Lu2 O7 Sn2 (Pc) by ML-r²SCAN => static εr 18.1
TiCoVF6 (P312) by ML-r²SCAN+U and HSE06 => static εr 6.47
Bi6 Ca1 O17 Sn2 Zn3 (Cmce) by ML-r²SCANh => static εr 33.9
ordered Mo5Se3.5S7.5 (Pmn2_1) by ML-r²SCAN+rVV10 => static εr 12.2